Values estimated by a neural network for possibly hypothetical materials (not calculations).

Within ML-r²SCAN+D3, amorphous As₂₉Sb₂₃Se₁₅S₃₃ (remark: a learned potential made the glass) is found to have an estimated bandgap energy with band tails omitted of 1.63 eV.
Ti₄BaS₈ (R3̄m) was studied in ML-r²SCAN, from the Fermi surface, where its mean plasma energy ħω_p equals 2.21 eV.
Ir at infinite dilution in Zr (P6₃/mmc) was studied in ML-DFT (r2SCAN), where its dissolution energy from the elemental solute equals -0.59 eV.
Within ML-DFT (r2SCAN), Y2GeO5 (P42/m) is found to have an average LTC at 300 K excluding isotope scattering, from r2SCAN Boltzmann transport calculations of 6.1 W/m·K.